Machine-learning estimates, not calculations

h-BN [P63/mmc], Mg on B's site next to Ta on B's site | estimated hybrid DFT (HSE06) | binding energy (positive if they attract) (Mg_B(-1) + Ta_B(0) → Mg_B–Ta_B(-1)) 0.96 eV
rutile SnO2 [P42/mnm], Mg on Sn's site next to interstitial Cl | estimated hybrid DFT (HSE06) (remark: shallow levels aren't counted) | transition level above valence band (0/-1) 1.36 eV
monoclinic hafnium dioxide, nearest-neighbor Zr_Hf–H_i pair | estimated hybrid DFT (HSE06) | binding energy (positive if they attract) (Zr_Hf(0) + H_i(+1) → Zr_Hf–H_i(+1)) 0.01 eV
wurtzite beryllium monoxide [P63mc], nearest-neighbor C_O–Cu_Be pair | ML-estimated hybrid DFT (HSE06) | binding energy (positive if they attract) (C_O(0) + Cu_Be(-1) → C_O–Cu_Be(-1)) 1.49 eV